Neural-network predictions for real and hypothetical materials:

Calculations on VN in #225 with ML-r2SCAN yield an α_V/3 at room temperature of 7.2 ppm/°C.
With ML-r²SCAN with HSE06 band edges, we obtain for MgCu2 on 4H-SiC(000-1) (remark: this method failed a lab check) a Schottky barrier Φ_n of 1.85 eV.